Q: What does ML-HSE06 give for MnAl2Ge (Cmcm)?
A: The estimated bandgap energy is 0.00 eV.

Q: What does ML-HSE06+SOC give for the CdS/Sn₀.₀₉₃₇₅Ge₀.₉₀₆₂₅ heterojunction, (001) orientation, at the in-plane lattice constant of GaAs (remark: this method failed a lab check)?
A: The CBO (Ge₀.₉₀₆₂₅Sn₀.₀₉₃₇₅ relative to CdS) is 0.37 eV.

Q: What does ML-r2SCAN give for Ga₂AuMg (#63)?
A: The formation enthalpy is -0.32 eV atom⁻¹.

Task: estimate the ML-r²SCAN+U result for CrMnSb₂O₈ (#65) (temp. 300 K).
Answer: phonon thermal conductivity of the isotopically pure crystal 30.0 W m⁻¹ K⁻¹